{"formula": "Pd3PtGa2", "sg": "P2/m", "xc": "ML-r2SCAN meta-GGA", "unscreened plasma energy (minimum over polarisation directions) [eV]": 4.08}
{"formula": "ScZrRhGa", "sg": "Amm2", "xc": "ML-r2SCAN meta-GGA", "unscreened plasma energy (minimum over polarisation directions) [eV]": 2.54}
{"formula": "Y2Hf6Ga5Cu4Si3", "sg": "P3m1", "xc": "ML-r2SCAN meta-GGA", "unscreened plasma energy (minimum over polarisation directions) [eV]": 1.56}
{"formula": "SrIr6In6", "sg": "Immm", "xc": "ML-r2SCAN meta-GGA", "unscreened plasma energy (minimum over polarisation directions) [eV]": 2.54}